# Surrogate-model predictions for possibly hypothetical materials

With ML-r²SCAN, we obtain for Ag4 Ru1 Sc5 (space group P4/mmm, No. 123) a vib. free energy (200 K) of -2 meV/atom. Calculations on K2MgSn (space group P63/mmc) with ML-r²SCAN yield a vib. free energy (200 K) of -16 meV/atom. Calculations on Al1 Nb1 O4 (space group P2/c, No. 13) with ML-r²SCAN yield a vib. free energy (200 K) of 74 meV/atom. Calculations on F2 S1 Te1 (space group Cm, No. 8) with ML-r2SCAN+rVV10 yield a vib. free energy (200 K) of 18 meV/atom. With ML-r2SCAN+rVV10, we obtain for Ca5 S1 Se4 (space group I4/m, No. 87) a vib. free energy (200 K) of 8 meV/atom. Calculations on Al2Te5 (space group I4/m) with ML-r2SCAN+rVV10 yield a vib. free energy (200 K) of -6 meV/atom. Calculations on NaAlGe2O6 (space group C2/c) with ML-r²SCAN yield a vib. free energy (200 K) of 69 meV/atom. Calculations on Ir1 La2 Mg1 S6 (space group P21/c, No. 14) with ML-r²SCAN yield a vib. free energy (200 K) of 17 meV/atom. With ML-r²SCAN, we obtain for Al4 O12 Sr1 Y3 (space group R32, No. 155) a vib. free energy (200 K) of 62 meV/atom. Calculations on GdV(AsO4)2 (space group R-3c) with ML-r2SCAN+U yield a vib. free energy (200 K) of 63 meV/atom. With ML-r2SCAN+U, we obtain for La2 Mn1 O6 (space group C2/c, No. 15) a vib. free energy (200 K) of 49 meV/atom. With ML-r2SCAN+U, we obtain for Bi2CoMnO6 (space group C2/c) a vib. free energy (200 K) of 43 meV/atom. With ML-r²SCAN, we obtain for Ni3 Sb2 (space group P42/nmc, No. 137) a vib. free energy (200 K) of 2 meV/atom. Calculations on As12 Y1 (space group R-3m, No. 166) with ML-r²SCAN yield a vib. free energy (200 K) of 0 meV/atom. With ML-r2SCAN+rVV10, we obtain for As1 Ba1 Na1 (space group P63/mmc, No. 194) a vib. free energy (200 K) of -13 meV/atom. With ML-r²SCAN, we obtain for AgSe2O7 (space group P-1) a vib. free energy (200 K) of 53 meV/atom.